Estimates, from a fitted model

ML-estimated forbidden gap [eV]:
lanthanum praseodymium copper telluride (La₀.₉Pr₀.₁Cu₀.₄Te₂) = 0.60
NdO₃Tm (space group P3̄m1) = 5.30
potassium thulium mercury telluride (KTmHgTe₃) = 1.61
zinc silver sulfide (ZnAg₂S₂) = 1.68
Ge₂Bi₂Te₂O₃ (space group R3̄m) = 0.68
Pb₃As₂S₈ = 1.86
CsLuCdS3 = 3.22
RbYTe1.92W0.08O6 = 3.61
Sc₄P₆O₂₁ = 6.85
Nb2Tl3CuS12 = 1.23
Zn₂K₂Se₃O₉ (space group P6₃/m) = 4.86
Na₀.₁K₀.₉AsO₂ = 4.03
TlSe₀.₉₈S₀.₀₂ = 0.77
erbium indium selenide (ErIn₃Se₆) = 1.18
europium chromium copper sulfide (EuCrCuS₃) = 1.32
SrSeFeO = 1.53
gallium iron oxide (Ga₁.₈₉Fe₀.₁₁O₃) = 4.13
SMn2(CaO2)6 = 2.34
Cl₀.₁Br₀.₉F (space group Cmcm) = 2.70
silver gallium indium telluride (AgGa₀.₈₇In₀.₁₃Te₂) = 1.26
sodium lanthanum niobium oxide (NaLa₂NbO₆) = 3.98
BaAsSe₃ = 1.76
cobalt aluminum titanium oxide (CoAl₁.₉₇Ti₀.₀₃O₄) (space group Fd3̄m) = 3.61
FeO₆OsSr₂ = 1.14